## trigonal K3LaU2O9 in P-3m1, trigonal
ML-r2SCAN shifted to the HSE06 gap+SOC results
ordinary refractive index at 589 nm: 2.01

## trigonal Ru34AlO2 in P-3m1, trigonal
ML-DFT-r2SCAN results
crystal binding energy relative to isolated atoms: 6.16 eV/atom

## V7CuRu3Se4 in Cm
ML-DFT-r2SCAN results
Im ε_inter at ħω = 1.5 eV: 29.8

## tetragonal Na2VPb in P4/mmm, tetragonal
ML-DFT-r2SCAN results
magnitude of the spin polarisation P at the Fermi energy: 0.1 %

## orthorhombic Ca3SnPbS7 in Pbam, orthorhombic
ML-DFT-r2SCAN results
energy separation between the two lowest conduction bands: 0.26 eV

## Y2PuO6 in Immm
ML-r2SCAN shifted to the HSE06 gap results
photovoltaic efficiency limit of a 0.5 μm film from direct optical transitions: 21.2 %

## tetragonal Sr2IrAu3Co4 in P-4m2, tetragonal
ML-DFT-r2SCAN results
CIE 1976 lightness: 79.5

## tetragonal Cu2Ga3 in P4mm, tetragonal
ML-DFT-r2SCAN results
Im ε_inter at ħω = 5 eV: 5.64

## tetragonal BaZrPd6 in P4/mmm, tetragonal
ML-DFT-r2SCAN results
Im ε_inter at ħω = 2 eV: 26.8

## rhombohedral La2Sb2I15 in R-3m, rhombohedral
ML-DFT-r2SCAN results
density of states at the Fermi level: 0.310 per eV per atom

## cubic TiAl7 in Fm-3m, cubic
ML-DFT-r2SCAN results
volume-normalised absorption cross-section of a small spherical particle in water over 700–1350 nm: 2.26 μm²/μm³

## Mg2CdBeSe4 in P1
ML-r2SCAN+rVV10 and r2SCAN results
Frohlich coupling strength for holes: 1.33